Approximate values from a learned model (not simulated directly):

Sr3Mg3Co2NiB4 in I4/mmm, tetragonal; ML-DFT-r2SCAN; plasma frequency: 2.86 eV
EuPtWSe4 in P-4m2; ML-r2SCAN+rVV10; plasma frequency: 1.40 eV
Ta3GeN in Cmcm; ML-DFT-r2SCAN; plasma frequency: 4.05 eV
Zn8Ga3Fe3Se2 in F-43m, cubic; ML-DFT-r2SCAN; plasma frequency: 1.86 eV
Zr3Os2Hg2 in I4/mmm, tetragonal; ML-DFT-r2SCAN; plasma frequency: 3.70 eV
Zr5N7 in C2/m, monoclinic; ML-DFT-r2SCAN; plasma frequency: 2.14 eV
Au3Cd5 in I4/mcm, tetragonal; ML-DFT-r2SCAN; plasma frequency: 6.00 eV
La2SbO2 in I4/mmm; ML-DFT-r2SCAN; plasma frequency: 3.99 eV